Estimates for ideal, clean interfaces

Os(0001) in contact with BeO(10−10) (wurtzite type) by surrogate r2SCAN+rVV10 (remark: this method failed a lab check: a work of adhesion's change between two substrates) → work of separation 1 J/m²
TiSi2(010) (Fddd)/rhombohedral Al2O3(0001) stack by surrogate r2SCAN+rVV10 (remark: this method failed a lab check: work of separation) → work of separation 1.2 J/m²
CoPt(001)/t-HfO2(101) stack by surrogate r2SCAN+rVV10 (remark: this method failed a lab check: work of separation) → work of separation 1.7 J/m²
SrPd5(10-10)/RuAl(100) stack by surrogate r2SCAN+rVV10 → work of separation 4.2 J/m²
DyCl3(010)/Cu3TaTe4(110) stack by surrogate r2SCAN+rVV10 → work of separation 0.3 J/m²
TmIn3(100)/LiNbO2(0001) stack by surrogate r2SCAN+rVV10 (remark: this method failed a lab check: work of separation) → work of separation 1 J/m²
Pmmn Cu3Al(021) on Pnma ZrPtGe(001) by surrogate r2SCAN+rVV10 → work of separation 3.2 J/m²
Ta3Al2C(110)/YPt3(110) stack by surrogate r2SCAN+rVV10 → work of separation 5.4 J/m²
NaCl(100)/RbO(001) stack by surrogate r2SCAN+rVV10 → work of separation 0.2 J/m²
NdTe(100)/MgH2(100) stack by surrogate r2SCAN+rVV10 (remark: this method failed a lab check: work of separation) → work of separation 0.8 J/m²
body-centered cubic W(111)/CoGe2(111) stack by surrogate r2SCAN+rVV10 → work of separation 3.9 J/m²
V(110) in contact with ScB2(10−11) (aluminium diboride type) by surrogate r2SCAN+rVV10 (remark: this method has passed no lab check, and failed one on pairs that react) → work of separation 4 J/m²
Zn(0001)/InF3(0001) stack by surrogate r2SCAN+rVV10 (remark: this method failed a lab check: work of separation) → work of separation 0.7 J/m²
Pm-3m FeNi3(111) on P-6m2 MoP(10-11) by surrogate r2SCAN+rVV10 → work of separation 4.2 J/m²
B13C2(01-12)/SiGe(110) stack by surrogate r2SCAN+rVV10 (remark: this method failed a lab check: work of separation) → work of separation 3 J/m²
R-3 Pd20Te7(11-20) on P-3m1 Pr2O3(0001) by surrogate r2SCAN+rVV10 (remark: this method failed a lab check: work of separation) → work of separation 1.2 J/m²
TaGe2(10-11)/AlGaN2(010) [wurtzite (10-10)] stack by surrogate r2SCAN+rVV10 (remark: this method failed a lab check: work of separation) → work of separation 1.8 J/m²
P63/mmc Cr2AlC(0001) on I41/amd LuPO4(110) by surrogate r2SCAN+rVV10 (remark: this method failed a lab check: work of separation) → work of separation 1.4 J/m²
Ce(111) in contact with TiO2(110) (brookite structure) by surrogate r2SCAN+rVV10 (remark: this method failed a lab check: a work of adhesion's change between two substrates) → work of separation 2.6 J/m²
WTe2(001)/HoTl(100) stack by surrogate r2SCAN+rVV10 → work of separation 1.6 J/m²
P63/mmc Ti2AlN(10-10) on P-3m1 TiSe2(0001) by surrogate r2SCAN+rVV10 → work of separation 1.1 J/m²
Pd(100)/Bi2TeO6(110) stack by surrogate r2SCAN+rVV10 (remark: this method failed a lab check: work of separation) → work of separation 1.8 J/m²
MgAu(110)/CuScO2(10-10) stack by surrogate r2SCAN+rVV10 (remark: this method failed a lab check: work of separation) → work of separation 1.2 J/m²
HfC(100)/Pm(0001) stack by surrogate r2SCAN+rVV10 → work of separation 2.4 J/m²
TiSi(001)/YbIn(100) stack by surrogate r2SCAN+rVV10 → work of separation 2.2 J/m²
cubic CdSe(111)A/La2O2Te(102) stack by surrogate r2SCAN+rVV10 → work of separation 0.7 J/m²
AlTi4N3(0001)/PtSi(100) stack by surrogate r2SCAN+rVV10 → work of separation 4.4 J/m²
K2Te(110)/Bi2S3(100) stack by surrogate r2SCAN+rVV10 → work of separation 0.4 J/m²
P63/mmc Ru(10-11) on Pm-3m CuAu3(110) by surrogate r2SCAN+rVV10 → work of separation 3.5 J/m²
Fm-3m YP(100) on Immm LiC(101) by surrogate r2SCAN+rVV10 (remark: this method failed a lab check: work of separation) → work of separation 0.7 J/m²
P-3m1 Ta2C(0001) on Fm-3m ScSb(100) by surrogate r2SCAN+rVV10 → work of separation 2.8 J/m²
Sr2Si(100)/ferroelectric orthorhombic HfO2(100) stack by surrogate r2SCAN+rVV10 → work of separation 1 J/m²